Estimates for ideal, clean interfaces

At the ML-predicted r2SCAN+rVV10 level, Fm-3m CsH(100) on P63/mmc SrAgP(10-12) shows a W_sep of 0.68 J m-2.
According to ML-predicted r2SCAN+rVV10, SrGa4(112) on top of TlCl(100) (remark: this method failed a lab check: work of separation) has a W_sep of 0.36 J m-2.
At the ML-predicted r2SCAN+rVV10 level, IrGe4(10-11) on top of ScN(100) (remark: this method failed a lab check: work of separation) shows a W_sep of 1.47 J m-2.
At the ML-predicted r2SCAN+rVV10 level, FeAs2(010) on top of CuInSe2(103) shows a W_sep of 0.91 J m-2.
According to ML-predicted r2SCAN+rVV10, Fm-3m LaMg3(100) on Pm-3m NdCd(100) has a W_sep of 2.35 J m-2.
At the ML-predicted r2SCAN+rVV10 level, MoSi2(101) on top of TiIr3(110) shows a W_sep of 5.24 J m-2.
At the ML-predicted r2SCAN+rVV10 level, P-31c Ti3O(10-10) on P63/mmc ZrNi3(0001) shows a W_sep of 3.71 J m-2.
At the ML-predicted r2SCAN+rVV10 level, SrHg(100) on top of Gd2BiO2(103) shows a W_sep of 1.5 J m-2.
At the ML-predicted r2SCAN+rVV10 level, FePt(100) on top of RbCaF3(110) (remark: this method failed a lab check: work of separation) shows a W_sep of 0.71 J m-2.
According to ML-predicted r2SCAN+rVV10, R-3m LiPb(11-20) on Pm-3m KZnF3(110) (remark: this method failed a lab check: work of separation) has a W_sep of 0.74 J m-2.
At the ML-predicted r2SCAN+rVV10 level, Rb2SnCl6(111) on top of InN(0001)A shows a W_sep of 0.71 J m-2.
According to ML-predicted r2SCAN+rVV10, K3Sb(10-10) on top of SrNiF6(11-20) has a W_sep of 1.87 J m-2.
According to ML-predicted r2SCAN+rVV10, V3Sb(110) on top of PtTe2(0001) has a W_sep of 3.07 J m-2.
According to ML-predicted r2SCAN+rVV10, HoHg(100) on top of CoPt(001) has a W_sep of 4.25 J m-2.
According to ML-predicted r2SCAN+rVV10, 1T'-MoTe2(001) on top of RbYS2(0001) (remark: this method failed a lab check: work of separation) has a W_sep of 0.27 J m-2.
At the ML-predicted r2SCAN+rVV10 level, Im-3m Li(110) on R32 Ni3Se2(10-11) shows a W_sep of 1.8 J m-2.
At the ML-predicted r2SCAN+rVV10 level, Fm-3m Pb(110) on Pn-3m Cu2O(110) (remark: this method failed a lab check: work of separation) shows a W_sep of 1.49 J m-2.
According to ML-predicted r2SCAN+rVV10, Hf5Al3N(10-10) on top of YSi(010) has a W_sep of 1.94 J m-2.
According to ML-predicted r2SCAN+rVV10, BaAg5(11-21) on top of Pt3Si(11-1) has a W_sep of 2.41 J m-2.
At the ML-predicted r2SCAN+rVV10 level, Pnma LaGaO3(001) on Fm-3m KF(100) shows a W_sep of 0.49 J m-2.
According to ML-predicted r2SCAN+rVV10, FeCo(110) on top of GaP(110) (remark: this method failed a lab check: work of separation) has a W_sep of 2.56 J m-2.
At the ML-predicted r2SCAN+rVV10 level, TmIn3(111) on top of V3Si(111) shows a W_sep of 3.12 J m-2.
According to ML-predicted r2SCAN+rVV10, YB4(100) on top of PtTe(0001) has a W_sep of 1.55 J m-2.
At the ML-predicted r2SCAN+rVV10 level, TiN(100) on top of NiF2(110) (remark: this method failed a lab check: work of separation) shows a W_sep of 0.92 J m-2.
According to ML-predicted r2SCAN+rVV10, Li(110) on B-ended Mo2B(001) (CuAl2 structure) (remark: this method has passed no lab check, and failed one on pairs that react) has a W_sep of 2.4 J m-2.
At the ML-predicted r2SCAN+rVV10 level, P3121 GaAsO4(01-12) on Pm-3m CsCl(110) shows a W_sep of 0.33 J m-2.
At the ML-predicted r2SCAN+rVV10 level, Pm-3m ThRh3(111) on Pm-3m YPd3(110) shows a W_sep of 3.2 J m-2.
At the ML-predicted r2SCAN+rVV10 level, Gd2BiO2(103) on top of TmTl(100) shows a W_sep of 2.16 J m-2.
According to ML-predicted r2SCAN+rVV10, Pm-3m YPt3(111) on R32 Ni3Se2(10-11) has a W_sep of 1.93 J m-2.
At the ML-predicted r2SCAN+rVV10 level, BaCu2Se2(100) on top of LiF(100) shows a W_sep of 0.41 J m-2.
At the ML-predicted r2SCAN+rVV10 level, trigonal SiO2(01-11) on top of AlSb(110) shows a W_sep of 0.8 J m-2.
According to ML-predicted r2SCAN+rVV10, W(110)/VSi2(0001) (remark: this method has passed no lab check, and failed one on pairs that react) has a W_sep of 5.36 J m-2.